According to ML-RPBE, the (111) surface of V2O5 in C2/c has an E_ads(N) from RPBE of 2.3 eV.

At the ML-r2SCAN level, amorphous W54N46 (remark: a learned potential made the glass) shows an energy of formation from the elements of -0.1 eV atom⁻¹.

According to ML-r2SCAN+rVV10, a-Se-Bi (25 at.% Bi, balance Se) (remark: a learned potential made the glass) has a Young's modulus (Y) of 18 GPa.

According to an ML model of a dielectric-dependent hybrid with spin–orbit coupling, La0.5Y0.5ScO3/SrZr0.25Hf0.75O3 on a (001) PbHf0.25Sn0.75O3 substrate (remark: this method failed a lab check) has a conduction band offset Ec(SrZr0.25Hf0.75O3) − Ec(La0.5Y0.5ScO3) of -0.4 eV.

At the ML-r2SCAN+rVV10 level, amorphous Si76Zr24 oxynitride with 22% N (remark: a learned potential made the glass) shows a mass density ρm of 3.2 g/cm3.

According to ML-BEEF-vdW, on RPBE's structures, a (501) slab of orthorhombic LiCaGe3P4 in C222_1, #20 has a BEEF-vdW adsorption energy of OH of -1.0 eV.

According to ML-r2SCAN, Sr6Ca3GaW4N15 in P1 has an electronic dielectric permittivity εel (r2SCAN meta-GGA) of 5.0.

At the ML-r2SCAN level, trigonal Sr7ZnMn16F48 in P31m, #157 shows an effective hole mass of 27 m_e.

At the ML-r2SCAN+U level, orthorhombic Ag2MgInF7 in Pmmm, #47 shows an electron effective mass of 0.5 m_e.

According to ML-r2SCAN with HSE06's shift, amorphous silicon boron zirconium oxynitride (B/(Si+B+Zr) = 0.12, Zr/(Si+B+Zr) = 0.09, N/(N+O) = 0.45) (remark: a learned potential made the glass; this method failed a lab check) has a predicted Tauc bandgap Eg of 4.0 eV.

At the ML-r2SCAN+rVV10 level, the TiN (001)/bismite-structured Bi2O3 (010) interface (remark: this method failed a lab check) shows an interfacial work of separation of 0.9 J m-2.

At the ML-r2SCAN level, a-Zn0.51Si0.36Sn0.13O1.49 (remark: a learned potential made the glass) shows a zero-frequency dielectric constant of 9.